Machine-learning estimates, not calculations

{"compound": "β-Ga2O3", "system": "Ga on O's site next to interstitial O", "method": "estimated HSE06", "remark": "shallow levels aren't counted", "+1/-1 thermodynamic level (from VBM) [eV]": 3.57}
{"compound": "wurtzite AlN", "system": "vacancy of Al next to interstitial N", "method": "ML-predicted HSE06", "remark": "shallow levels aren't counted", "transition level for -2/-3 relative to the VBM [eV]": 4.39}